BaAlSb [P6̄m2] / ML-r2SCAN+rVV10 / imaginary part of the dielectric constant due to interband transitions at 2 eV 10.2
La₂Pt₆CuB [R3̄m] / ML-r²SCAN / imaginary part of the dielectric constant due to interband transitions at 2 eV 23.0
Ca2Pd3AgSi4 [P-4m2] / ML-r²SCAN / imaginary part of the dielectric constant due to interband transitions at 2 eV 9.3
Mg4PtGe [C2/c] / ML-r²SCAN / imaginary part of the dielectric constant due to interband transitions at 2 eV 20.8
ZnAg₄Ga₁₁ [P2/m] / ML-r²SCAN / imaginary part of the dielectric constant due to interband transitions at 2 eV 25.6
Ba₂Pd₂In₃ [C2/m] / ML-r²SCAN / imaginary part of the dielectric constant due to interband transitions at 2 eV 14.7
Ta₃SnB [Cmcm] / ML-r²SCAN / imaginary part of the dielectric constant due to interband transitions at 2 eV 19.7
InSn₃Sb₄ [Fmmm] / ML-r2SCAN+rVV10 / imaginary part of the dielectric constant due to interband transitions at 2 eV 27.9